According to ML-r2SCAN meta-GGA, V4Ru2RhW (R3m) has a stiffness coefficient c33 of 415 GPa. At the ML-r2SCAN meta-GGA level, Sc2ZrNbC4 (P2/m) shows a stiffness coefficient c33 of 397 GPa. At the ML-r2SCAN meta-GGA level, Ba6Sr2Mo3IrRh2O20 (P21/c) shows a stiffness coefficient c33 of 215 GPa. According to ML-r2SCAN meta-GGA, Ca3Al2Ga2Ge3S12 (Cmce) has a stiffness coefficient c33 of 80 GPa. According to ML-r2SCAN meta-GGA, NiIr2 (P-3m1) has a stiffness coefficient c33 of 562 GPa. According to ML-r2SCAN meta-GGA, Mg2PdZn3 (R-3m) has a stiffness coefficient c33 of 192 GPa. According to ML-r2SCAN meta-GGA, BaAl(BO3)F2 (P63/m) has a stiffness coefficient c33 of 92 GPa. At the ML-r2SCAN meta-GGA level, BaPd2Al3 (Cmcm) shows a stiffness coefficient c33 of 183 GPa.